{"formula": "cubic Sn₄Al₄Ni₅", "sg": "P4̄3m", "xc": "ML-r²SCAN", "bulk modulus B0 [GPa]": 123}
{"formula": "monoclinic BeTi₂Ge₄As₂O₁₈", "sg": "Cm", "xc": "ML-r²SCAN", "bulk modulus B0 [GPa]": 183}
{"formula": "monoclinic YZr₃TeIrSe₆O₂", "sg": "C2", "xc": "ML-r²SCAN", "bulk modulus B0 [GPa]": 57}
{"formula": "rhombohedral NpSr₂Cs₂O₆", "sg": "R3̄m", "xc": "ML-r²SCAN", "bulk modulus B0 [GPa]": 65}
{"formula": "monoclinic Sn₃TeS₂", "sg": "P2/c", "xc": "ML-r²SCAN+rVV10", "bulk modulus B0 [GPa]": 33.0}
{"formula": "orthorhombic MoBi₆Cr₂Ti₁₅", "sg": "Pmmm", "xc": "ML-r²SCAN", "bulk modulus B0 [GPa]": 104}
{"formula": "tetragonal Ir₅LuSi", "sg": "P4/mmm", "xc": "ML-r²SCAN", "bulk modulus B0 [GPa]": 253}
{"formula": "orthorhombic ZnSrBaTe₃", "sg": "Pnma", "xc": "ML-r²SCAN", "bulk modulus B0 [GPa]": 30.7}
{"formula": "orthorhombic WMn₃S₈", "sg": "Immm", "xc": "ML-r²SCAN+U", "bulk modulus B0 [GPa]": 40.5}
{"formula": "trigonal Nb₇C₃N₆", "sg": "P3̄1m", "xc": "ML-r²SCAN", "bulk modulus B0 [GPa]": 294}
{"formula": "monoclinic La₂Cr₂P₄Ir₁₁Ru₃", "sg": "Pm", "xc": "ML-r²SCAN", "bulk modulus B0 [GPa]": 239}
{"formula": "KBSb4", "sg": "Pnma", "xc": "ML-r²SCAN", "bulk modulus B0 [GPa]": 24.0}
{"formula": "cubic Rh₄Pd₂Ni₄YSm", "sg": "F4̄3m", "xc": "ML-r²SCAN", "bulk modulus B0 [GPa]": 169}
{"formula": "tetragonal Rh₈Ta", "sg": "I4/mmm", "xc": "ML-r²SCAN", "bulk modulus B0 [GPa]": 277}
{"formula": "orthorhombic CuHf₂Te", "sg": "Cmcm", "xc": "ML-r²SCAN", "bulk modulus B0 [GPa]": 89}
{"formula": "monoclinic C₂H₆F₃NOSi", "sg": "P2₁/c", "xc": "ML-r²SCAN", "bulk modulus B0 [GPa]": 14.9}